Machine-learned estimates follow: all values approximate what the named method would give, and none is a calculation or measurement. Some random noise has been added.

At the ML-predicted DFT-HSE06 level, the neutral binding energy (referenced to the two isolated neutral defects, positive if pairing is favoured) for one S atom adsorbed on the sheet as a nearest neighbour of As on the Mo sublattice in 1L-MoSe2 is about 0.9 eV.
The predicted binding energy Eb (isolated defects minus complex) for neutral pair from neutral constituents for the Sc_i-Mg_W complex in 2H-WS2 (P6_3/mmc), using ML-predicted DFT-HSE06, is 2.24 eV.
If ML-predicted DFT-HSE06 is used for Te on O's site next to vanadium on Al's site in theta-Al2O3 (C2/m), the resulting binding energy E_b for neutral defects (isolated defects minus complex) is about -1.1 eV.
Going by ML-predicted DFT-HSE06, the binding energy (positive if they attract) (between neutral defects) for Zn on the N site paired with Sb on the O site in sinoite (N2OSi2) should be 1.9 eV.
For the association energy for neutral defects (positive means attraction) of the (Sc_i–Ru_i) defect complex in rhombohedral perovskite LaAlO3, ML-predicted DFT-HSE06 yields 1.61 eV.
Modelling substitutional bismuth on the oxygen site next to a gold interstitial defect in A-lanthanum oxide with ML-predicted DFT-HSE06, one finds that the pairing energy for neutral defects (energy cost of separating the pair) is about 1.6 eV.
The ML-predicted DFT-HSE06 binding energy E_b (neutral defects, positive if bound) for the complex formed by a Br-for-O substitution and a Sb-for-Cu substitution in red copper oxide (Pn-3m) is 1.6 eV.
[ML-predicted DFT-HSE06] The complex binding energy (energy cost of separating the pair) for neutral defects for an interstitial tantalum atom neighboring hafnium at the indium position in ZB InP is 0.51 eV.
The short answer is that the ML-predicted DFT-HSE06 pair binding energy for neutral pair from neutral constituents (positive if bound) for B_i–Ga_Zn in cubic zinc selenide is 1.36 eV.
The ML-predicted DFT-HSE06 association energy for neutral defects (energy released on pairing) for a complex of C in an interstitial position and Na in an interstitial position in wurtzite ZnO (P6_3mc, hexagonal) is 1.64 eV.
Based on ML-predicted DFT-HSE06, the binding energy E_b for neutral defects (positive means attraction) for Cl incorporated on the O sublattice neighboring Ru incorporated on the Ge sublattice in α-quartz GeO2 (P3121, trigonal) is estimated at 4.4 eV.
The predicted binding energy for neutral defects (isolated defects minus complex) for nitrogen-site selenium adjacent to an interstitial zirconium atom (Se$_\text{N}$–Zr$_\text{i}$) in AlN, using ML-predicted DFT-HSE06, is -0.81 eV.
For a system consisting of the Li_i–Ag_Ga pair in zincblende GaAs (F-43m, no. 216), the ML-predicted DFT-HSE06 pairing energy for neutral defects (positive if bound) is about 1.7 eV.
Note that the ML-predicted DFT-HSE06 binding energy of the complex for neutral defects (> 0 is attractive) for Ni replacing Ti neighboring an interstitial Zn atom in tetragonal TiSrO₃ is about 4.10 eV.
Applied to the first-neighbour pair formed by a single F atom replacing Mo and an added Cl atom on top of the layer in 1L-MoTe2 (remark: all defects neutral), ML-predicted DFT-HSE06 gives the pairwise binding energy as about 1.3 eV.
In this work, the binding energy (positive if they attract) (between neutral defects) for a scandium-on-gallium substitution neighboring a manganese-on-gallium substitution in zinc blende GaP (F-43m) at the ML-predicted DFT-HSE06 level is about 0.1 eV.
